ML-HSE06 gives CsNaSi3H6 (P21/c) a predicted E$_{gap}$ of 3.07 eV.
ML-r2SCAN+rVV10 predicts that Ra(OH)At·4H$_{2}$O (P$\bar{1}$) has an electron effective mass m* of 0.37 m_0.
ML-HSE06 on a learned potential's paths gives Ca diffusion via vacancies in calcium monosulfide (Fm$\bar{3}$m) (ion charge: 2, path: the easiest) a migration energy ΔE$_{m}$ of 1.87 eV.
ML-r2SCAN+rVV10 predicts that Rb2SiBr6 (Fm-3m) has an electron effective mass m* of 0.38 m_0.
ML-r2SCAN with hybrid band edges gives the a-GaTbO$_{3}$/GaN interface (remark: a learned potential made the glass; this method failed a lab check; 4f levels left out) an electron barrier height of 0.99 eV.
ML-r2SCAN+rVV10 predicts that K4SnS4 (P21/c) has a compression modulus of 20.3 GPa.
ML-r2SCAN+U and HSE06 gives PbMo(PO$_{4}$)$_{2}$ (P$\bar{1}$) an ε$_{s}$ of 17.1.
ML-r²SCAN gives a Ti$_{2}$Ga$_{3}$/AlN(0001) Schottky contact an interfacial energy γ of 2.05 J m⁻².
ML-r2SCAN+rVV10 with HSE06 band edges gives Pm-3m KZnF3(110) on I-42m Cu2CdSnS4(001) a valence-band edge of KZnF$_{3}$ above that of Cu$_{2}$CdSnS$_{4}$ of -4.00 eV.
ML-r2SCAN+rVV10 predicts that a-(Ta$_{2}$O$_{5}$)$_{0.52}$(Nb$_{2}$O$_{5}$)$_{0.25}$(Al$_{2}$O$_{3}$)$_{0.23}$ (remark: a learned potential made the glass) has an energy of formation ΔE$_{f}$ of -3.01 eV per atom.
an ML model of the study of adsorption in HSE06 (starting from r2SCAN+rVV10's structures) predicts that a (01$\bar{1}$8)-oriented surface of Ti$_{4}$C$_{3}$V (R$\bar{3}$m) has a sulfur adsorption energy calculated with the HSE06 hybrid functional of -3.71 eV.
ML-r²SCAN predicts that crystalline Ru$_{3}$Tc in contact with a-ZrO$_{2}$, with 4.5 interfacial O atoms per nm² (remark: a learned potential made the glass; this method failed a lab check) has an effective work function (EWF) of 4.77 eV.